Surrogate-model predictions

## I4/mcm Mo5Ge3(101) grown on Fm-3m Co(100)
ML-estimated r2SCAN+rVV10 results
interface separation energy: 4.1 J m⁻²

## P63/mmc Ti3AlC2(0001) grown on Imm2 Cu2GeTe3(101)
ML-estimated r2SCAN+rVV10 results
interface separation energy: 2.8 J m⁻²

## R-3m B(11-20) grown on Fd-3m Y2Ti2O7(110)
ML-estimated r2SCAN+rVV10 results
interface separation energy: 1.8 J m⁻²

## wurtzite-structured BeO(11−20) covered by Cu(001)
ML-estimated r2SCAN+rVV10 results
remark: this method failed a lab check: a work of adhesion's change between two substrates
work of interfacial separation per unit area: 0.7 J m⁻²

## Pnma Fe3C(010) on Fd-3m YNi2(110)
ML-estimated r2SCAN+rVV10 results
interface separation energy: 4 J m⁻²

## I4/mcm Zr2Si(001) on Pnma PbBr2(100)
ML-estimated r2SCAN+rVV10 results
remark: this method failed a lab check: work of separation
interface separation energy: 2.1 J m⁻²

## R-3c Ni3C(10-14) grown on P63/mmc Ti(10-10)
ML-estimated r2SCAN+rVV10 results
interface separation energy: 5.8 J m⁻²

## Fm-3m DyH2(110) grown on Fm-3m Ac(100)
ML-estimated r2SCAN+rVV10 results
interface separation energy: 1.2 J m⁻²

## P-6m2 MoC(10-10) grown on C2/m Hf2Te(001)
ML-estimated r2SCAN+rVV10 results
interface separation energy: 2.1 J m⁻²

## P63/mmc Hf(10-10) grown on P63/mmc C(0001)
ML-estimated r2SCAN+rVV10 results
interface separation energy: 1.1 J m⁻²

## A-type sesquioxide-structured La2O3(0001) covered by Y(0001)
ML-estimated r2SCAN+rVV10 results
remark: this method failed a lab check: a work of adhesion's change between two substrates
work of interfacial separation per unit area: 1.5 J m⁻²

## I4/mmm TiGa3(101) grown on Pnma GeS(001)
ML-estimated r2SCAN+rVV10 results
remark: this method failed a lab check: work of separation
interface separation energy: 0.8 J m⁻²

## Hf(0001) on TiAl-ended Ti3AlN(111) (antiperovskite structure)
ML-estimated r2SCAN+rVV10 results
remark: this method has passed no lab check, and failed one on pairs that react
work of interfacial separation per unit area: 3.9 J m⁻²

## Fd-3m ScNi2(110) grown on P42/mnm MnF2(100)
ML-estimated r2SCAN+rVV10 results
remark: this method failed a lab check: work of separation
interface separation energy: 2.2 J m⁻²

## Fddd TiSi2(001) grown on Pm-3m YPt3(110)
ML-estimated r2SCAN+rVV10 results
interface separation energy: 4.5 J m⁻²

## P-3m1 Ta2C(10-10) grown on P2/c ScTaO4(010)
ML-estimated r2SCAN+rVV10 results
remark: this method failed a lab check: work of separation
interface separation energy: 2.4 J m⁻²

## antifluorite-structured Li2O(110) covered by CuZn(110)
ML-estimated r2SCAN+rVV10 results
remark: this method failed a lab check: a work of adhesion's change between two substrates
work of interfacial separation per unit area: 1.1 J m⁻²

## P6/mmm NbAu2(10-11) grown on Pca21 ZrO2(110)
ML-estimated r2SCAN+rVV10 results
remark: this method failed a lab check: work of separation
interface separation energy: 1.9 J m⁻²

## Fm-3m ThN(100) grown on P63/mcm Ta5N6(0001)
ML-estimated r2SCAN+rVV10 results
interface separation energy: 2.2 J m⁻²

## P6/mmm YbSi2(11-20) grown on Pm-3m Mg3NF3(100)
ML-estimated r2SCAN+rVV10 results
remark: this method failed a lab check: work of separation
interface separation energy: 0.8 J m⁻²

## P42/ncm AuI(001) grown on Pnnm FeAs2(010)
ML-estimated r2SCAN+rVV10 results
interface separation energy: 0.2 J m⁻²

## Fd-3m Si(110) grown on Fm-3m NaI(110)
ML-estimated r2SCAN+rVV10 results
interface separation energy: 0.5 J m⁻²

## Fm-3m SnTe(100) grown on P42/m PdS(001)
ML-estimated r2SCAN+rVV10 results
interface separation energy: 1.1 J m⁻²

## sinoite-structured Si2N2O(110) covered by NiAl(110)
ML-estimated r2SCAN+rVV10 results
remark: this method failed its lab check
work of interfacial separation per unit area: 1.7 J m⁻²

## I4/mmm K2MgH4(001) grown on I4mm BaSrTi2O6(100) [perovskite (110)]
ML-estimated r2SCAN+rVV10 results
interface separation energy: 0.4 J m⁻²

## Pnma Co2Si(100) grown on Fm-3m Co(110)
ML-estimated r2SCAN+rVV10 results
interface separation energy: 5 J m⁻²

## P4/mmm PdHg(110) grown on Pbcn W2C(111)
ML-estimated r2SCAN+rVV10 results
interface separation energy: 2.8 J m⁻²

## Ibam SiS2(010) grown on Cmc21 Bi2SiO5(100)
ML-estimated r2SCAN+rVV10 results
interface separation energy: 0.3 J m⁻²

## I4/mcm Mo2B(001) grown on P4/nmm LaSF(001)
ML-estimated r2SCAN+rVV10 results
remark: this method failed a lab check: work of separation
interface separation energy: 2.6 J m⁻²

## Pm-3n W(111) grown on Im-3m V(111)
ML-estimated r2SCAN+rVV10 results
interface separation energy: 6.9 J m⁻²

## P-3m1 Cs2PtC2(10-10) grown on F-43m AlAs(110)
ML-estimated r2SCAN+rVV10 results
interface separation energy: 0.3 J m⁻²

## Pm-3n V3Sn(100) grown on Pbca HfO2(001)
ML-estimated r2SCAN+rVV10 results
remark: this method failed a lab check: work of separation
interface separation energy: 2.7 J m⁻²